Approximate values: calculated results with some random noise added.

In this work, the energy to transfer the dopant from the GaN interior to the interface for H_i at the Al₀.₂₅Ga₀.₇₅N/GaN(0001) heterointerface (2D concentration of 2.85×10¹⁴ atoms per cm²) at the approximate r2SCAN meta-GGA level is -0.1 eV.
The short answer is that the approximate HSE06 hybrid DFT E_bind (energy cost of separating the pair) for neutral pair from neutral constituents for the Ga_Zn-Hᵢ complex in B4 ZnO is about -1.03 eV.
For a system consisting of the C_O-Ta_Hf complex in polar orthorhombic HfO₂ (Pca2₁, #29), the approximate r2SCAN meta-GGA E(d = 4.47 Å) − E(nearest pair) for q = -1 (lowest found) is about 0.7 eV.
For an InAlP (25% In)/AlGaP (31.25% Al) heterostructure on Al₀.₉₃₇₅Ga₀.₀₆₂₅P(001), we find the approximate HSE06 + SOC valence band offset (first layer relative to the second layer) to be about -0.01 eV.
Density functional theory with approximate r2SCAN meta-GGA puts the Em (3D) for V_Y-mediated Zn_Y diffusion in bixbyite Y₂O₃ (Ia3̄, #206, q = -4) (remark: The guest and the vacancy have formal charges of one sign, so they may repel, and be kept together only by the definition) at about 2.24 eV.
Going by approximate HSE06 hybrid DFT, the energy to transfer the dopant from the In₀.₅Al₀.₅As interior to the interface for F as an interstitial at the interface of In0.5Al0.5As on InP(001) (1.43×10¹⁴ per cm²) should be 0.01 eV.
Approximate r2SCAN+rVV10 with HSE06 band edges | rhombohedral RbLaSe₂(0001) with an orthorhombic BeSiN₂(010) overlayer | conduction band offset (film relative to the substrate) | about -1.11 eV
Approximate HSE06 hybrid DFT | Si replacing Al or In at the interface of In₀.₅Al₀.₅As grown on InP(001) (2D concentration of 1.43×10¹⁴ atoms per cm²) | energy difference ΔE for In-site substitution in the first InP atomic layer, measured from the main interface site | about 0.08 eV
Approximate r2SCAN+rVV10 with HSE06 band edges puts the valence band offset (film relative to the substrate) for orthorhombic GeS(100) with a grossite CaAl₄O₇(100) overlayer at about -3.27 eV.
The work per unit area to separate the interface without relaxation that approximate r2SCAN meta-GGA assigns to crystalline Nb3MoN4 on amorphous ZrO2 with 7 O/nm² between them (remark: a learned potential made the glass) is 4.56 J/m2.
For the F_O-Sr_La complex in hexagonal La₂O₃, the (+1/0) level relative to the valence band maximum at the approximate HSE06 hybrid DFT level of theory is about 0.28 eV.
Note that the approximate HSE06 hybrid DFT (+1/-1) level's depth below the conduction band minimum for the Ge_Si-Hᵢ complex in c-Si is 0.25 eV.
In this work, the Em (3D) for helium diffusing interstitially in zinc-blende AlAs (F4̄3m, #216, q = 0) at the approximate HSE06 hybrid DFT level is about 0.64 eV.
For the B_Si-B_Si complex in diamond cubic Si, the E_bind (energy cost of separating the pair) for B_Si⁻¹ + B_Si⁻¹ -> (B_Si-B_Si)⁻² expected from approximate r2SCAN meta-GGA is about -1.1 eV.
Turning to Zn in hcp Co at 400 K, the approximate r2SCAN meta-GGA free energy of grain boundary segregation amounts to 0.04 eV.
If approximate r2SCAN meta-GGA is used for the Ir(Au) alloy at 800 K, the resulting lowest site segregation energy ΔE_seg is about -1.07 eV.
Entry for the F_O-Y_Al complex in alpha-Al₂O₃ (remark: some electrons of F_O–Y_Al(-2) may be the host's own): approximate PBE0 (-1/-2) level relative to the valence band maximum = 8.0 eV.
